Estimates from a network trained on simulations for possibly hypothetical materials (not first-principles results)

ML-r2SCAN+U gives TiVO₄ (titanium vanadium oxide) [P1̄] a hole eff. mass of 5.5 mₑ. ML-HSE06 predicts that CuCo2CrTe3 [P21/m] has an estimated band gap E_g of 0.00 eV. ML-r2SCAN+rVV10 gives ZnO(112̄0) with an AlAs(110) overlayer (remark: this method failed a lab check) a W_sep of 1.36 J/m^2. ML-r2SCAN+rVV10 predicts that BaZrN₂(001) with a ZrGe(110) overlayer (remark: this method failed a lab check) has a W_sep of 1.29 J/m^2. ML-r2SCAN with HSE06 band edges predicts that a H interstitial defect (Hᵢ) in Y₄C₃ (yttrium carbide) [R3̄m] (at the defect's most favorable μ limit) (remark: further charges may be stable) has a defect formation energy at mid-gap of -0.01 eV. ML-r2SCAN+rVV10 gives monolayer SnO on HfTe2 a work per unit area to rigidly separate the interface of 0.20 J/m^2. ML-r2SCAN predicts that a (011̄5) slab of SbYTe [P3̄m1] has a WF of 4.57 eV. ML-r2SCAN+rVV10 with HSE06 band edges gives ML MoSSe (Se side down)/Ir(100) (remark: this method failed a lab check) an n-SBH of 1.01 eV. ML-r2SCAN+rVV10 with HSE06 band edges gives a Mg vacancy (V_Mg) in LiCa₂YMg₂S₆ [C2/m] (remark: further charges may be stable) a (0/-) level relative to the valence band maximum of 0.67 eV. ML-r2SCAN+rVV10 predicts that ML WS₂/TiN(110) has a work per unit area to rigidly separate the interface of 1.10 J/m^2. ML-r2SCAN with HSE06 band edges predicts that O vacancy in CoAl7O12 [R-3] (in the growth that favours it most) (remark: further charges may be stable) has a defect formation energy at mid-gap of 3.02 eV. ML-r2SCAN gives ScPa₂CrFeSi₃ [I4̄m2] a Drude plasma energy ħΩ_p of 1.81 eV. ML-r2SCAN and r2SCAN+rVV10 predicts that BaSrCuP (barium strontium copper phosphide) [F4̄3m] has a low-frequency dielectric constant of 32.0. ML-DD-RSH-CAM gives F incorporated on the S sublattice (F_S) in ordered MgSe₀.₇₅S₀.₂₅ [Pmn2₁] (remark: further charges may be stable) a (0/-) level relative to the valence band maximum of 3.98 eV. ML-DD-RSH-CAM gives Mg on Dy's site in Dy2OS2 [P21/c] (remark: further charges may be stable; 4f levels left out) a (0/-) level relative to the valence band maximum of 0.47 eV. ML-r2SCAN gives Cd4TeS3 [I-42m] a rigidity modulus of 16.0 GPa.